{"compound": "Si27As4", "space_group": "I-43m, No. 217", "method": "ML-r2SCAN meta-GGA", "electronic dielectric permittivity εel (r2SCAN meta-GGA)": 12}
{"compound": "CsAgF3", "space_group": "I4/mcm", "method": "ML-r2SCAN meta-GGA", "bulk modulus B0 [GPa]": 49}